Within ML-r²SCAN+U, MnNi2TaO8 [C2/m, monoclinic] (absolute temperature 300 K) is found to have a lattice contribution to the thermal conductivity of 11.6 W/m-K.

Within ML-r²SCAN+rVV10, CuNi2F12 [P-1, triclinic] (absolute temperature 300 K) is found to have a lattice contribution to the thermal conductivity of 3.50 W/m-K.

Within ML-r2SCAN, C14H14N2O [P-1, triclinic] (absolute temperature 300 K) is found to have a lattice contribution to the thermal conductivity of 2.17 W/m-K.

Within ML-r2SCAN, NaLi5MgTe4 [Cmc2_1, orthorhombic] (absolute temperature 300 K) is found to have a lattice contribution to the thermal conductivity of 1.51 W/m-K.

Within ML-r2SCAN, LiMg6Zn3BrO12 [Cmcm] (at 300 K) is found to have a lattice contribution to the thermal conductivity of 7.8 W/m-K.

Within ML-r²SCAN+U, Mn2VO4 [Cm, monoclinic] (absolute temperature 300 K) is found to have a lattice contribution to the thermal conductivity of 7.3 W/m-K.

Within ML-r²SCAN+rVV10, CsI3 [Pnma] (at 300 K) is found to have a lattice contribution to the thermal conductivity of 0.37 W/m-K.

Within ML-r2SCAN, Ba2Bi2S4O17 [Aem2] (at 300 K) is found to have a lattice contribution to the thermal conductivity of 0.70 W/m-K.

CrBiVO4 [R3] (at 300 K) was studied in ML-r2SCAN, where its lattice contribution to the thermal conductivity equals 6.4 W/m-K.

CaNb2Ga2O9 [Pmmm] (at 300 K) was studied in ML-r2SCAN, where its lattice contribution to the thermal conductivity equals 3.51 W/m-K.

LiAgBi2F8 [I4_1/a, tetragonal] (absolute temperature 300 K) was studied in ML-r2SCAN, where its lattice contribution to the thermal conductivity equals 1.33 W/m-K.

Within ML-r2SCAN, Ca4Ho2PaNbO12 [P2_1, monoclinic] (absolute temperature 300 K) is found to have a lattice contribution to the thermal conductivity of 2.02 W/m-K.

Within ML-r²SCAN+U, Cs4TaV4Te7O32 [P-3, trigonal] (absolute temperature 300 K) is found to have a lattice contribution to the thermal conductivity of 1.60 W/m-K.

Within ML-r²SCAN+rVV10, tin(IV) iodate [P-1, triclinic] (absolute temperature 300 K) is found to have a lattice contribution to the thermal conductivity of 1.71 W/m-K.

defect chalcopyrite manganese gallium selenide (absolute temperature 300 K) was studied in ML-r2SCAN, where its lattice contribution to the thermal conductivity equals 6.4 W/m-K.

SrSi4O9 [P-6c2, hexagonal] (absolute temperature 300 K) was studied in ML-r2SCAN, where its lattice contribution to the thermal conductivity equals 4.7 W/m-K.

Within ML-r²SCAN+rVV10, CdIn4As4Se [R3m, rhombohedral] (absolute temperature 300 K) is found to have a lattice contribution to the thermal conductivity of 10.3 W/m-K.

Within ML-r²SCAN+rVV10, niobium oxide dibromide [C2, monoclinic] (absolute temperature 300 K) is found to have a lattice contribution to the thermal conductivity of 8.4 W/m-K.

BiGaIn2S6 [C2/c, monoclinic] (absolute temperature 300 K) was studied in ML-r²SCAN+rVV10, where its lattice contribution to the thermal conductivity equals 0.97 W/m-K.

Within ML-r²SCAN+rVV10, Cd4Te2SeO [I-42m, tetragonal] (absolute temperature 300 K) is found to have a lattice contribution to the thermal conductivity of 2.26 W/m-K.

Within ML-r2SCAN, Mg3Li6O11 [P-3m1, trigonal] (absolute temperature 300 K) is found to have a lattice contribution to the thermal conductivity of 5.8 W/m-K.

ZnCa3F8 [C222, orthorhombic] (absolute temperature 300 K) was studied in ML-r²SCAN+U, where its lattice contribution to the thermal conductivity equals 2.81 W/m-K.

CdGaSbTe2 [P2] (at 300 K) was studied in ML-r²SCAN+rVV10, where its lattice contribution to the thermal conductivity equals 2.90 W/m-K.

NaAuO [I4/mmm, tetragonal] (absolute temperature 300 K) was studied in ML-r²SCAN+rVV10, where its lattice contribution to the thermal conductivity equals 3.8 W/m-K.

Within ML-r2SCAN, KTbO2 [Pnma, orthorhombic] (absolute temperature 300 K) is found to have a lattice contribution to the thermal conductivity of 5.4 W/m-K.

Within ML-r2SCAN, AgSc5S8 [C2/m] (at 300 K) is found to have a lattice contribution to the thermal conductivity of 1.68 W/m-K.

Within ML-r²SCAN+U, Mg2CoP2O8 [P312] (at 300 K) is found to have a lattice contribution to the thermal conductivity of 6.1 W/m-K.

MgCdSe2 [Pna21] (at 300 K) was studied in ML-r2SCAN, where its lattice contribution to the thermal conductivity equals 4.3 W/m-K.

Within ML-r²SCAN+U, Mg2ScMoO6 [P1, triclinic] (absolute temperature 300 K) is found to have a lattice contribution to the thermal conductivity of 7.3 W/m-K.

KGaTi3O8 [P2/m, monoclinic] (absolute temperature 300 K) was studied in ML-r2SCAN, where its lattice contribution to the thermal conductivity equals 4.0 W/m-K.

Within ML-r2SCAN, RaMg2F6 [P-31m, trigonal] (absolute temperature 300 K) is found to have a lattice contribution to the thermal conductivity of 3.07 W/m-K.

YFeSc2O6 [I-4, tetragonal] (absolute temperature 300 K) was studied in ML-r2SCAN, where its lattice contribution to the thermal conductivity equals 5.4 W/m-K.